Within ML-r2SCAN+U shifted to the HSE06 gap, MgNiAs2O7 in C2, No. 5 is found to have an estimated E_onset − Eg of 0.390 eV.
SrFeBP2O8(OLi)2 in C2/c was studied in ML-r2SCAN+U shifted to the HSE06 gap, where its estimated E_onset − Eg equals 0.052 eV.
BaCa2(PO4)2 in P-3, No. 147 was studied in ML-r2SCAN shifted to the HSE06 gap, where its estimated E_onset − Eg equals 0.612 eV.
Within ML-r2SCAN shifted to the HSE06 gap with spin–orbit coupling, CsCuPuTe3 in Cmcm, No. 63 is found to have an estimated E_onset − Eg of 0.218 eV.
Sr2Ca3P4 in P21/c was studied in ML-r2SCAN shifted to the HSE06 gap, where its estimated E_onset − Eg equals 0.243 eV.
Cs2MnSnS4 in Fddd, No. 70 was studied in ML-r2SCAN+rVV10 shifted to the HSE06 gap, where its estimated E_onset − Eg equals 0.084 eV.
Mg5Si3S2N10 in C2, No. 5 was studied in ML-r2SCAN shifted to the HSE06 gap, where its estimated E_onset − Eg equals 0.343 eV.
RbMgNpF6 in P-31c, No. 163 was studied in ML-r2SCAN+U+rVV10 shifted to the HSE06 gap, where its estimated E_onset − Eg equals 1.826 eV.
HfHSBr in R3m, No. 160 was studied in ML-r2SCAN+rVV10 shifted to the HSE06 gap, where its estimated E_onset − Eg equals 0.284 eV.
CuGaTeS in I212121 was studied in ML-r2SCAN shifted to the HSE06 gap, where its estimated E_onset − Eg equals 0.097 eV.
Within ML-r2SCAN+rVV10 shifted to the HSE06 gap, KH2I in Pmmn is found to have an estimated E_onset − Eg of 0.083 eV.
Within ML-r2SCAN shifted to the HSE06 gap, ZrSn2O6 in Cmmm, No. 65 is found to have an estimated E_onset − Eg of 0.728 eV.
Within ML-r2SCAN shifted to the HSE06 gap, RbSmTiO4 in P4/nmm, No. 129 (remark: 4f levels left out) is found to have an estimated E_onset − Eg of 0.445 eV.
Within ML-r2SCAN+rVV10 shifted to the HSE06 gap, Mn3Si2Te6 in P-31c is found to have an estimated E_onset − Eg of 0.528 eV.
LiAuO3 in P21/c, No. 14 was studied in ML-r2SCAN shifted to the HSE06 gap, where its estimated E_onset − Eg equals 0.193 eV.
SrCrP2O7 in C2, No. 5 was studied in ML-r2SCAN+U shifted to the HSE06 gap, where its estimated E_onset − Eg equals 0.151 eV.